{"formula": "BiTeO3", "sg": "Pnma", "xc": "ML-DFT-r2SCAN", "isotopically pure average lattice thermal conductivity at 300 K (r2SCAN, BTE) [W/(m K)]": 1.3}
{"formula": "MoLa2O6", "sg": "P-31m", "xc": "ML-DFT-r2SCAN", "isotopically pure average lattice thermal conductivity at 300 K (r2SCAN, BTE) [W/(m K)]": 2.5}
{"formula": "CsAl2BiTe3Se4", "sg": "R-3m", "case": "at 300 K", "xc": "ML-r2SCAN+rVV10", "κ_lat without phonon-isotope scattering [W/(m K)]": 0.7}
{"formula": "Sn2Ba3P4", "sg": "P2_1/c", "xc": "ML-r2SCAN+rVV10", "isotopically pure average lattice thermal conductivity at 300 K (r2SCAN, BTE) [W/(m K)]": 2.6}
{"formula": "SmSO4Cl", "sg": "C2/m", "case": "absolute temperature 300 K", "xc": "ML-DFT-r2SCAN", "κ_lat without phonon-isotope scattering [W/(m K)]": 1.6}
{"formula": "Zr2YF11", "sg": "Ibam", "case": "temperature: 300", "xc": "ML-DFT-r2SCAN", "isotopically pure average lattice thermal conductivity at 300 K (r2SCAN, BTE) [W/(m K)]": 1.4}
{"formula": "SnSrCu2Te3S", "sg": "Cm", "case": "absolute temperature 300 K", "xc": "ML-r2SCAN+rVV10", "κ_lat without phonon-isotope scattering [W/(m K)]": 1.2}
{"formula": "SrSi2S5", "sg": "R-3c", "xc": "ML-DFT-r2SCAN", "isotopically pure average lattice thermal conductivity at 300 K (r2SCAN, BTE) [W/(m K)]": 0.9}
{"formula": "Rh2Rb3Cl9", "sg": "P6_3/mmc", "case": "absolute temperature 300 K", "xc": "ML-r2SCAN+rVV10", "κ_lat without phonon-isotope scattering [W/(m K)]": 0.6}
{"formula": "La2GaSbO7", "sg": "Imma", "case": "temperature: 300", "xc": "ML-DFT-r2SCAN", "isotopically pure average lattice thermal conductivity at 300 K (r2SCAN, BTE) [W/(m K)]": 3}
{"formula": "Mo9O23F8", "sg": "P1", "case": "absolute temperature 300 K", "xc": "ML-r2SCAN+U", "κ_lat without phonon-isotope scattering [W/(m K)]": 2.1}
{"formula": "Sr4PdO6", "sg": "R-3c", "xc": "ML-DFT-r2SCAN", "isotopically pure average lattice thermal conductivity at 300 K (r2SCAN, BTE) [W/(m K)]": 4}
{"formula": "Sr2CdP2", "sg": "Cmc21", "xc": "ML-DFT-r2SCAN", "isotopically pure average lattice thermal conductivity at 300 K (r2SCAN, BTE) [W/(m K)]": 2.3}
{"formula": "W7NiY16O48", "sg": "P1", "case": "temperature: 300", "xc": "ML-DFT-r2SCAN", "isotopically pure average lattice thermal conductivity at 300 K (r2SCAN, BTE) [W/(m K)]": 3.0}
{"formula": "Zn2SiGeTe8Au4", "sg": "P-1", "case": "temperature: 300", "xc": "ML-DFT-r2SCAN", "isotopically pure average lattice thermal conductivity at 300 K (r2SCAN, BTE) [W/(m K)]": 0.5}
{"formula": "K6Cs3Ge3As7", "sg": "C2/m", "case": "absolute temperature 300 K", "xc": "ML-r2SCAN+rVV10", "κ_lat without phonon-isotope scattering [W/(m K)]": 0.4}
{"formula": "Na2Cd2SiTeS4", "sg": "P21", "case": "temperature: 300", "xc": "ML-DFT-r2SCAN", "isotopically pure average lattice thermal conductivity at 300 K (r2SCAN, BTE) [W/(m K)]": 0.8}
{"formula": "GaIn7As8", "sg": "R3m", "case": "absolute temperature 300 K", "xc": "ML-r2SCAN+rVV10", "κ_lat without phonon-isotope scattering [W/(m K)]": 15}
{"formula": "Ga2TeS4", "sg": "I4/m", "case": "absolute temperature 300 K", "xc": "ML-DFT-r2SCAN", "κ_lat without phonon-isotope scattering [W/(m K)]": 7}
{"formula": "AlGaSrS4", "sg": "Fddd", "xc": "ML-r2SCAN+rVV10", "isotopically pure average lattice thermal conductivity at 300 K (r2SCAN, BTE) [W/(m K)]": 3}
{"formula": "GaFeMgO4", "sg": "P4_122", "case": "absolute temperature 300 K", "xc": "ML-r2SCAN+U", "κ_lat without phonon-isotope scattering [W/(m K)]": 22}
{"formula": "CaSrBaP2", "sg": "Cmc2_1", "xc": "ML-r2SCAN+rVV10", "isotopically pure average lattice thermal conductivity at 300 K (r2SCAN, BTE) [W/(m K)]": 1.8}
{"formula": "SiGeC", "sg": "F-43m", "xc": "ML-DFT-r2SCAN", "isotopically pure average lattice thermal conductivity at 300 K (r2SCAN, BTE) [W/(m K)]": 161}
{"formula": "cesium tin(IV) chloride (Cs2SnCl6)", "sg": "Fm-3m", "case": "absolute temperature 300 K", "xc": "ML-r2SCAN+rVV10", "κ_lat without phonon-isotope scattering [W/(m K)]": 0.7}